Within ML-HSE06 with spin–orbit coupling, Al0.6875Ga0.3125As0.375P0.625/AlAs on AlP(110) (remark: this method failed a lab check) is found to have a hole barrier from the first layer into the second of -0.24 eV.